The following values are all machine-learning estimates of the named functional's results, rather than calculations or measurements. Some random noise has been added.

We report the ML-predicted r²SCAN segregation energy for an interface between LaCu2 and Si (001) containing Ag at an interstitial site (remark: an idealized interface) as -2.9 eV.
Next is Ta5Si3 on Si (111) with substitutional Ge on the Si site at the interface (remark: an idealized interface), where ML-predicted r²SCAN puts the best-site segregation energy at about 0.0 eV.
System: a single Zn interstitial at the interface of WB2 on Si (111) (remark: an idealized interface); functional: ML-predicted r²SCAN; dopant segregation energy: about -1.9 eV.
The table lists the ML-predicted r²SCAN interface segregation energy (lowest-energy interface site minus semiconductor bulk site) for one Cr atom in an interstitial position at the CaGe (CrB type)/Si (110) interface (remark: an idealized interface) as -1.3 eV.
As for substitutional Se on the Si site at the junction of Pt (fcc) and Si (001) (remark: an idealized interface), the interfacial segregation energy with ML-predicted r²SCAN comes out at -2.25 eV.
Turning to one N atom in place of a host Si atom located at the Si (110)/Mo3Ge boundary (remark: an idealized interface), the ML-predicted r²SCAN best-site segregation energy (interface minus semiconductor interior) amounts to -1.70 eV.
For the interface segregation energy (referenced to the dopant inside the semiconductor, negative if the best interface site attracts it) of Sn occupying one Si site at the interface between Pt3Ga and Si (001) (remark: an idealized interface), ML-predicted r²SCAN yields -0.7 eV.
Property: segregation energy per dopant atom; system: an interface between a-Lu0.8Ti0.2O1.6 and Si (001) containing interstitial Nb (remark: an idealized interface; a learned potential made the glass); ML-predicted r²SCAN value: 0.3 eV.
Note on Bi substituting for Ge at the buried interface of Pt3Sn-covered Ge (001) (remark: an idealized interface): segregation energy (final minus initial energy as the dopant leaves the semiconductor interior for the best interface site) with ML-predicted r²SCAN is about -1.3 eV.
The ML-predicted r²SCAN functional places the dopant segregation energy (positive if the dopant prefers the semiconductor interior to every interface site) for an extra N atom between lattice sites in the interfacial region of Lu3Si5/Ge (001) (remark: an idealized interface) at -2.66 eV.
[ML-predicted r²SCAN] The segregation energy per dopant atom for Sn at a site normally held by Si at the NiGa/Si (111) interface (remark: an idealized interface) is -0.2 eV.
Based on ML-predicted r²SCAN, the segregation energy (energy change on moving the dopant from inside the semiconductor to its most stable interface site) for the a-Hf2La2O7/Si (001) interface with one Zn atom in an interstitial position (remark: an idealized interface; a learned potential made the glass) is estimated at -1.20 eV.
For the Fe_i defect at an interface site in the Ti/Ge (110) stack (remark: an idealized interface), the segregation energy (dopant energy at the best interface site minus that inside the semiconductor) at the ML-predicted r²SCAN level of theory is -2.8 eV.
At the ML-predicted r²SCAN level, the minimum segregation energy (interface minus semiconductor interior, at the most favourable site) for the Be_Si substitutional defect at an interface site in the a-Sc0.8Y0.2O1.5/Si (001) stack (remark: an idealized interface; a learned potential made the glass) is -1.1 eV.
Entry for an interstitial Mo atom at the interface of Si (111) with an overlayer of Zr5Ge3 (remark: an idealized interface): ML-predicted r²SCAN segregation energy (dopant energy at the best interface site minus that inside the semiconductor) = about -2.8 eV.
The entry for YCu2 (relaxed from COD 2310298) on Si (111) with interstitial Fe at the interface (remark: an idealized interface) records the ML-predicted r²SCAN interfacial dopant segregation energy as about -1.7 eV.
ML-predicted r²SCAN interfacial segregation energy (energy at the preferred interface site, taking the semiconductor interior as zero) for Sn on the Si sublattice in the interfacial region of a-In0.9P0.1O1.6/Si (001) (remark: an idealized interface; a learned potential made the glass): 0.0 eV.
